Q: What does ML-r2SCAN give for K5Tb4Si4O16F (I-4)?
A: The C44 is 53 GPa.

Q: What does ML-r2SCAN give for B4Ca2Co2Rh3 (Fmmm)?
A: The ratio of absorption cross-section to particle volume for a small sphere suspended in water at wavelengths of 700 to 1350 nm is 5.0 μm²/μm³.

Q: What does ML-r2SCAN give for Al8In4Ir3Rh9 (P4/mmm)?
A: The E_coh is 5.4 eV per atom.

Task: estimate the ML-r2SCAN result for SnTe2Ti6 (I4mm).
Answer: density of states at the Fermi level 0.7 per eV per atom

Q: What does ML-r2SCAN give for Cu5Ge2Pt (Pbam)?
A: The density of states at the Fermi level is 0.35 per eV per atom.

Task: estimate the ML-r2SCAN result for Mn6Zn7Pd9Pt2 (I422).
Answer: imaginary part of the dielectric constant at a wavelength of 633 nm 20

Q: What does ML-r2SCAN give for Al5Mg3 (I4/mmm)?
A: The visible transmittance T_vis at a film thickness of 10 nm is 9 %.

Task: estimate the ML-r2SCAN result for As3CuPt4Y2 (P-4m2).
Answer: C66 14 GPa

Q: What does ML-HSE06 give for CaO4RhY (I4mm)?
A: The predicted smallest direct gap including spin–orbit coupling (SOC) is 2.7 eV.

Task: estimate the ML-r2SCAN+rVV10 shifted to the HSE06 gap result for CaClS3Se (P-1).
Answer: refractive index n (λ → ∞) 2.3

Task: estimate the ML-r2SCAN+rVV10 result for Ir(111) on Hf-ended HfB2(0001) (aluminium diboride structure) (remark: this method failed a lab check).
Answer: work of adhesion (capped at twice the metal surface energy) 6 J/m2

Task: estimate the ML-r2SCAN result for Hf7Ir2Sn2 (Imm2).
Answer: ħω of the lowest plasmon 17 eV